Estimates, from a fitted model

# ML-estimated transverse sound velocity [km/s]; ML-estimated Debye temperature θ_D [K]
Al<sub>7</sub>C<sub>5</sub>La<sub>4</sub>, 3.72 470
Mg<sub>1.6</sub>S<sub>0.4</sub>Si<sub>0.79</sub>Sn<sub>0.2</sub>Sb<sub>0.01</sub>, 3.49 397
YRhBi, 2.02 218
Cr<sub>2</sub>RuC (P6<sub>3</sub>/mmc, no. 194), 3.90 570
Ba<sub>0.92</sub>S<sub>4</sub>As<sub>1.54</sub>Si<sub>10.46</sub>, 3.30 367
K<sub>0.3</sub>Rb<sub>0.7</sub>Br, 1.47 142
AlGa<sub>3</sub>S<sub>6</sub>, 2.79 324
In<sub>1.75</sub>Sn<sub>0.25</sub>O<sub>3</sub>, 2.99 424
GeCl<sub>2</sub>, 1.71 184
AgAlCdSe<sub>3</sub>, 1.76 197
Er<sub>0.4</sub>Nd<sub>0.6</sub>, 1.65 165
Mg<sub>2</sub>Si<sub>0.79</sub>Ge<sub>0.006</sub>Sn<sub>0.194</sub>Sb<sub>0.01</sub>, 4.30 508
W<sub>0.94</sub>V<sub>0.06</sub>Si<sub>2.06</sub>, 4.42 627
Ta<sub>2</sub>N<sub>0.731</sub>C<sub>0.129</sub>, 3.00 376
Br<sub>2</sub>MgO<sub>3</sub>Y<sub>2</sub>, 2.60 311
Mn<sub>3</sub>Sb<sub>3</sub>Sc, 2.26 251
SrTiSb, 2.38 231
Co2CH2O5, 3.14 469
I₃LiRb₂, 1.27 125
Zn3Bi2, 1.41 158
KCdSb (Pnma, no. 62), 1.71 181
Sr<sub>2</sub>LuAsO<sub>6</sub> (Fm-3m, no. 225), 3.58 484
K3CoSnSb10S19, 1.79 198
HoMnW<sub>2</sub>O<sub>8</sub>, 2.55 357
LiSe<sub>3</sub>Cl<sub>13</sub>, 1.51 164